Task: estimate the ML-HSE06 result for Mg2HgF6 in P-1.
Answer: estimated Eg 4.97 eV

Q: What does ML-HSE06 give for Ag2Se in No. 96?
A: The estimated Eg is 0.66 eV.

Task: estimate the ML-HSE06 result for ordered BaAlSb0.25As1.25P0.5 in No. 2.
Answer: estimated Eg 1.15 eV

Task: estimate the ML-DD-RSH-CAM with spin-orbit coupling result for B3InPdS7 in No. 31.
Answer: estimated Eg 2.27 eV

Task: estimate the ML-HSE06 result for Al9As8N in No. 157.
Answer: estimated Eg 1.20 eV

Q: What does ML-G0W0 with spin-orbit coupling give for Gd2Nb4O14Pb in No. 2?
A: The estimated Eg is 4.78 eV.

Task: estimate the ML-HSE06 result for Mn3O6Po in No. 146.
Answer: estimated Eg 1.37 eV

Q: What does ML-HSE06 give for BaLiS3Sb in No. 55?
A: The estimated Eg is 2.61 eV.